Estimated by a model fitted to DFT

{"compound": "diamond cubic Si", "space_group": "Fd-3m", "system": "Pt on Si's site next to interstitial vanadium (V, which isn't a vacancy)", "method": "ML-estimated hybrid DFT (HSE06)", "association energy for Pt_Si× + vanadium_i•• -> (Pt_Si–vanadium_i)•• (positive means attraction) [eV]": 0.85}